{"formula": "P6_3/mmc Zr(10-10)/Fm-3m CaF2(111) interface", "xc": "ML-r2SCAN+rVV10 with HSE06 band edges", "remark": "this method failed a lab check", "electron barrier [eV]": 2.21}
{"formula": "Cmcm Fe3Al2Si4(001)/P6_3mc BeO(10-10) interface", "xc": "ML-r2SCAN+rVV10 with HSE06 band edges", "remark": "this method failed a lab check", "electron barrier [eV]": 4.62}
{"formula": "R-3m PtCoO2(0001)/R-3m CsICl2(11-20) interface", "xc": "ML-r2SCAN+rVV10 with HSE06 band edges", "remark": "this method failed a lab check", "electron barrier [eV]": 1.79}
{"formula": "C2/m NbAs2(001)/Pm-3m KTaO3(100) interface", "xc": "ML-r2SCAN+rVV10 with HSE06 band edges", "remark": "this method failed a lab check", "electron barrier [eV]": -0.15}
{"formula": "P4/mbm V3B2(100) on P-3m1 MgO2H2(0001)", "xc": "ML-r2SCAN+rVV10 with HSE06 band edges", "remark": "this method failed a lab check", "electron barrier [eV]": 1.31}
{"formula": "Fm-3m Pt(110) on P-43m Cu3VSe4(110), fit 2", "xc": "ML-r2SCAN+rVV10 with HSE06 band edges", "remark": "this method failed a lab check", "electron barrier [eV]": 0.81}
{"formula": "P63/mmc Hf(0001) on P21/m TiS3(001)", "xc": "ML-r2SCAN+rVV10 with HSE06 band edges", "remark": "this method failed a lab check", "electron barrier [eV]": -0.06}
{"formula": "Fm-3m TiN(100)/R-3m BaTiF6(11-20) interface", "xc": "ML-r2SCAN+rVV10 with HSE06 band edges", "remark": "this method failed a lab check", "electron barrier [eV]": 0.49}
{"formula": "Pm-3m YZn(100)/P2_1/c ZrO2(11-1) interface", "xc": "ML-r2SCAN+rVV10 with HSE06 band edges", "remark": "this method failed a lab check", "electron barrier [eV]": 0.68}
{"formula": "Fm-3m NiSi2(110)/P3_221 SiO2(10-10) interface", "xc": "ML-r2SCAN+rVV10 with HSE06 band edges", "remark": "this method failed a lab check", "electron barrier [eV]": 3.57}
{"formula": "Pnma Ir2Si(010)/Fm-3m Cs2PbCl6(110) interface", "xc": "ML-r2SCAN+rVV10 with HSE06 band edges", "remark": "this method failed a lab check", "electron barrier [eV]": -0.06}
{"formula": "P6_3/mcm Zr5Ge3(0001)/Pnma CuSbS2(001) interface", "xc": "ML-r2SCAN+rVV10 with HSE06 band edges", "remark": "this method failed a lab check", "electron barrier [eV]": 0.70}